To the reader: each result here is what a machine-learned model estimates the named functional would give, not a calculation or measurement. Some random noise has been added.

Next is an interface holding 5.3 Cl atoms per square nanometre between Ta(110) and Ti5Si3(10-10) (Mn5Si3 structure) (remark: not checked against measurements), where ML-DFT (r2SCAN) puts the work of separation (relaxed, with the impurity staying on whichever surface gives the lower energy) at 0.5 J m⁻².
Note that the ML-hybrid DFT (HSE06) association energy (positive if bound) for neutral defects for the bromine-gold pair (Br_O–Au_i) in anatase (TiO2) is about 1.5 eV.
Entry for one vanadium atom in an interstitial position held at a vacancy decorated with two Sn on adjacent substitutional sites in diamond-cubic Ge (Fd-3m) (remark: all defects neutral): ML-hybrid DFT (HSE06) incremental interstitial binding energy = 2.14 eV.
The entry for the complex formed by Na at the Cu position and interstitial Cl (Na_Cu–Cl_i) in Cu2O (Pn-3m, no. 224) records the ML-hybrid DFT (HSE06) binding energy (positive if they attract) (between neutral defects) as 0.71 eV.
Turning to the beryllium–boron complex (Be_Ga–B_i) in zinc-blende GaAs (F-43m, #216), the ML-hybrid DFT (HSE06) pair binding energy (positive means attraction) for neutral defects amounts to about 1.71 eV.
Q: What is the ML-hybrid DFT (HSE06) pair binding energy (positive = bound) for neutral defects for a defect pair of a Ba substitutional on Cd and Ti at an interstitial site in zinc-blende CdTe? A: 0.7 eV.
For an added Mn atom on top of the layer with an adsorbed Hf atom as its nearest neighbour in ML WS2 (remark: all defects neutral), the defect-pair binding energy at the ML-hybrid DFT (HSE06) level of theory is about 3.4 eV.
According to ML-hybrid DFT (HSE06), the complex binding energy (neutral defects, > 0 is attractive) for a pair made of aluminum at an interstitial site and sodium at a substitutional site (Alᵢ–Na_Si) in diamond cubic Si (#227) equals 4.5 eV.
